Neural-network predictions for materials that may not exist.

With ML-r2SCAN meta-GGA, we obtain for monoclinic Ta3Ti2 (C2/c) a bulk modulus of 163 GPa.
With ML-r2SCAN meta-GGA, we obtain for Ti2Cu6Mo (C2/m) a maximum plasma frequency of 3.9 eV.
With ML-r²SCAN+rVV10 with HSE06 band edges, we obtain for a Bi atom occupying a Sn lattice site in tetragonal ordered ZnSn0.5Si0.5As2 (I-4) (remark: further charges may be stable) a trap depth Ec − Et (0/-1) of 0.3 eV.
With ML-r²SCAN + spin-orbit coupling, we obtain for orthorhombic Y2SnS4 (Cmcm) a conduction-electron spin splitting of 0 meV.